Surrogate-model predictions

With estimated HSE06, we obtain for S on O's site next to Te on O's site in ferroelectric orthorhombic HfO2 a binding energy (positive if they attract) (S_O(+4) + Te_O(+2) → S_O–Te_O(+6)) of 0.25 eV.